Estimated by a model fitted to DFT

[surrogate r2SCAN+rVV10] Mo(110) in contact with YSi(010) (CrB type) (remark: this method has passed no lab check, and failed one on pairs that react): interfacial work of separation = 2.84 J/m2